Estimates for ideal, clean interfaces

Fm-3m Co(110) on I222 Ag2BaSnS4(100) | ML-estimated r2SCAN+rVV10 (remark: this method failed a lab check: work of separation) | work per unit area to separate the interface into two free surfaces: 1.9 J m⁻²
Ta(100) on ZnSb2O6(100) | ML-estimated r2SCAN+rVV10 (remark: this method failed a lab check: work of separation) | work per unit area to separate the interface into two free surfaces: 4.2 J m⁻²
ZrGe(001) on LaNi2(110) | ML-estimated r2SCAN+rVV10 | work per unit area to separate the interface into two free surfaces: 2.8 J m⁻²
P-6m2 MoP(10-11) on Pm-3m NdCd(110) | ML-estimated r2SCAN+rVV10 | work per unit area to separate the interface into two free surfaces: 2.9 J m⁻²
Sn(100) on Ba5Nb4O15(0001) | ML-estimated r2SCAN+rVV10 (remark: this method failed a lab check: work of separation) | work per unit area to separate the interface into two free surfaces: 0.4 J m⁻²
SrTe(100) on BaS3(001) | ML-estimated r2SCAN+rVV10 | work per unit area to separate the interface into two free surfaces: 0.4 J m⁻²
RuS2(100) on SrS2(112) | ML-estimated r2SCAN+rVV10 | work per unit area to separate the interface into two free surfaces: 1 J m⁻²
Mo3Ga(111) on Zr2Se(010) | ML-estimated r2SCAN+rVV10 | work per unit area to separate the interface into two free surfaces: 3.8 J m⁻²
Pa-3 PdSb2(100) on Pm-3m RbCaF3(110) | ML-estimated r2SCAN+rVV10 (remark: this method failed a lab check: work of separation) | work per unit area to separate the interface into two free surfaces: 0.3 J m⁻²
Pt(111) on a scheelite-type HfGeO4(001) substrate | ML-estimated r2SCAN+rVV10 (remark: this method failed a lab check: a work of adhesion's change between two substrates) | reversible work per unit area to separate the interface into two free surfaces: 1.1 J m⁻²
Pmmn RuB2(100) on Fm-3m Pd(100) | ML-estimated r2SCAN+rVV10 | work per unit area to separate the interface into two free surfaces: 4.3 J m⁻²
I4/mmm Sr2TiO4(001) on C2/m As2Te3(001) | ML-estimated r2SCAN+rVV10 | work per unit area to separate the interface into two free surfaces: 0.5 J m⁻²